Surrogate-model predictions

ML-r²SCAN+rVV10 run on Tl (0001) [P63/mmc]/CoGa (111) [Pm-3m] interface finished: work of separation per unit area = 2.09 J/m^2
ML-r²SCAN+rVV10 run on P-6m2 WC(10-11) on Pnma CuSbS2(001) (remark: this method failed a lab check: work of separation) finished: work of separation per unit area = 2.25 J/m^2
ML-r²SCAN+rVV10 run on P42/mnm MgTa2O6(100) on Fm-3m NaF(100) finished: work of separation per unit area = 0.29 J/m^2
ML-r²SCAN+rVV10 run on rock salt-type SrO (110) covered by TiN (001) (remark: this method failed a lab check: a work of adhesion's change between two substrates) finished: interface separation energy = 1.4 J/m^2
ML-r²SCAN+rVV10 run on ThGe (100) [Fm-3m]/SiSe2 (010) [Ibam] interface (remark: this method failed a lab check: work of separation) finished: work of separation per unit area = 0.53 J/m^2
ML-r²SCAN+rVV10 run on Pm-3m PrHg(111) on P3221 SiO2(10-10) (remark: this method failed a lab check: work of separation) finished: work of separation per unit area = 2.95 J/m^2
ML-r²SCAN+rVV10 run on Fddd TiSi2(010) on P-3m1 BaMg2Bi2(0001) (remark: this method failed a lab check: work of separation) finished: work of separation per unit area = 1.57 J/m^2
ML-r²SCAN+rVV10 run on Sr2Ge (001) [Pnma]/Rb2HgO2 (101) [I4/mmm] interface finished: work of separation per unit area = 0.84 J/m^2
ML-r²SCAN+rVV10 run on LaPd3 (111) [Pm-3m]/Cs (110) [Im-3m] interface finished: work of separation per unit area = 0.84 J/m^2
ML-r²SCAN+rVV10 run on LaMg (100) [Pm-3m]/Pd3Sn (111) [Pm-3m] interface finished: work of separation per unit area = 2.69 J/m^2
ML-r²SCAN+rVV10 run on Im-3m W(110) on I4/mmm Ba2ZrS4(001) (remark: this method failed a lab check: work of separation) finished: work of separation per unit area = 1.58 J/m^2
ML-r²SCAN+rVV10 run on Sb (0001) [R-3m]/SnO2 (101) [P42/mnm] interface (remark: this method failed a lab check: work of separation) finished: work of separation per unit area = 0.65 J/m^2
ML-r²SCAN+rVV10 run on Ga2AsP (100) [P-4m2] [zincblende (110)]/AlSb (110) [F-43m] interface finished: work of separation per unit area = 0.86 J/m^2
ML-r²SCAN+rVV10 run on YbHg (110) [Pm-3m]/Ge4As2Te7 (0001) [R-3m] interface (remark: this method failed a lab check: work of separation) finished: work of separation per unit area = 1.32 J/m^2
ML-r²SCAN+rVV10 run on TaB2 (10-12) [P6/mmm]/RbLuO2 (10-14) [R-3m] interface (remark: this method failed a lab check: work of separation) finished: work of separation per unit area = 1.19 J/m^2
ML-r²SCAN+rVV10 run on Fm-3m LaSe(100) on Pbcn Mo2C(101) finished: work of separation per unit area = 2.11 J/m^2